Machine-learning estimates for possibly hypothetical materials

Task: estimate the ML-r²SCAN+rVV10 result for AlZn6GaSb6 (P42/nmc).
Answer: ω_p 1.39 eV

Task: estimate the ML-r2SCAN result for intermetallic Ag₆Ga₅ (Cm, no. 8).
Answer: ω_p 5.67 eV

Task: estimate the ML-r2SCAN result for Ba2CaSbO6 (R-3).
Answer: ω_p 1.18 eV

Q: What does ML-r2SCAN give for Li₂MnSe₄ (lithium manganese selenide) (C2/m, no. 12)?
A: The ω_p is 2.64 eV.

Task: estimate the ML-r2SCAN result for LaRh₃Ge₂ (lanthanum rhodium germanide) (P6₃/mmc, no. 194).
Answer: ω_p 4.42 eV

Q: What does ML-r2SCAN give for intermetallic Sc₈AuAl₂ (C2/m, no. 12)?
A: The ω_p is 1.55 eV.

Q: What does ML-r2SCAN give for intermetallic Au₅Rh₄Ni (P4/mmm, no. 123)?
A: The ω_p is 5.16 eV.

Task: estimate the ML-r2SCAN result for Hf₄PbSbAs₂ (P-6m2, no. 187).
Answer: ω_p 3.10 eV

Q: What does ML-r²SCAN, from the Fermi surface give for intermetallic V₅Co₄Ni₄ (Fmmm, no. 69)?
A: The mean intraband plasma frequency is 2.65 eV.

Q: What does ML-r²SCAN+U give for intermetallic ZnMg₂Zr₃(Zr₂) (C2/m, no. 12)?
A: The ω_p is 2.40 eV.

Task: estimate the ML-r2SCAN result for Ti3Si (I-42m).
Answer: ω_p 1.47 eV

Q: What does ML-r2SCAN give for ordered ScMg₀.₂Zn₀.₈ (P4/mmm, no. 123)?
A: The ω_p is 3.55 eV.

Q: What does ML-r2SCAN give for AcCu₂Si₂ (actinium copper silicide) (I4/mmm, no. 139)?
A: The ω_p is 4.96 eV.

Q: What does ML-r2SCAN give for intermetallic Y₂Zn₇Sn (P-4m2, no. 115)?
A: The ω_p is 5.26 eV.

Q: What does ML-r2SCAN give for intermetallic La₄Pt₂CuIr (R-3m, no. 166)?
A: The ω_p is 4.16 eV.

Q: What does ML-r2SCAN give for HoCo₄B₄ (holmium cobalt boride) (P4₂/nmc, no. 137)?
A: The ω_p is 2.17 eV.

Task: estimate the ML-r2SCAN result for Pd3PtB2 (Pm).
Answer: ω_p 5.12 eV

Task: estimate the ML-r2SCAN result for Hf3Au2Ga3 (Cmcm).
Answer: ω_p 3.05 eV

Task: estimate the ML-r2SCAN result for intermetallic DyMgPd (P-62m, no. 189).
Answer: ω_p 3.47 eV

Q: What does ML-r2SCAN give for La₆GaCu₂AgAu₂ (Pnma, no. 62)?
A: The ω_p is 2.07 eV.

Q: What does ML-r²SCAN+U give for Zr₁₀ON₁₀ (P1, no. 1)?
A: The ω_p is 4.67 eV.

Task: estimate the ML-r2SCAN result for intermetallic Ti₆Ga₂In (P-62m, no. 189).
Answer: ω_p 2.19 eV

Task: estimate the ML-r2SCAN result for intermetallic La₆ScIn₅ (P2/m, no. 10).
Answer: ω_p 2.23 eV

Task: estimate the ML-r2SCAN result for Ag₅Te₂Se₂ (C2/m, no. 12).
Answer: ω_p 2.53 eV